RaLi₆InP₄ (Ima2, #46) by ML-r2SCAN -> ε∞ (r2SCAN) 7.73
Ca3As2O8 (R-3m) by ML-r2SCANh -> high-frequency dielectric constant ε∞ 3.17
ordered AgGaS₀.₅Se₁.₅ (C2, #5) by ML-r2SCAN -> ε∞ (r2SCAN) 7.38
TlY(BO3)2 (R-3) by ML-r2SCAN -> ε∞ (r2SCAN) 3.78
FeGeP3O11 (P21) by ML-HSE06 -> high-frequency dielectric constant ε∞ 2.81
ordered Ca₀.₇₅Sr₀.₂₅Te (Cmmm, #65) by ML-r2SCAN and r2SCAN+rVV10 -> high-frequency dielectric constant ε∞ 5.75
Ca₅In₂As₆ (Pbam, #55) by ML-r2SCAN and r2SCAN+rVV10 -> high-frequency dielectric constant ε∞ 10.5
huntite-type TbFe₃(BO₃)₄ by ML-r2SCAN+U and HSE06 -> high-frequency dielectric constant ε∞ 3.85
Zn5SSe4 (I-4) by ML-r2SCAN -> ε∞ (r2SCAN) 6.21
Sr₃Mo₂O₇ (Cc, #9) by ML-r2SCAN+U and HSE06 -> high-frequency dielectric constant ε∞ 5.56
Sr₃TeO₆ (R3̄, #148) by ML-r2SCAN -> high-frequency dielectric constant ε∞ 3.22
ordered MgZnSc₂Te₂.₅Se₂.₅ (P1̄, #2) by ML-r2SCAN and r2SCAN+rVV10 -> high-frequency dielectric constant ε∞ 8.4
HfMg₂Zn₂Si₂O₁₀ (P1, #1) by ML-r2SCAN -> ε∞ (r2SCAN) 3.20
Bi3O2S3 (I4/mmm) by ML-r2SCAN -> ε∞ (r2SCAN) 12.3
Cs₂Bi₂MnS₅ (Pnma, #62) by ML-HSE06 -> high-frequency dielectric constant ε∞ 6.06
Ba₄Ti₃O₁₀ (I4/mmm, #139) by ML-r2SCAN -> high-frequency dielectric constant ε∞ 5.38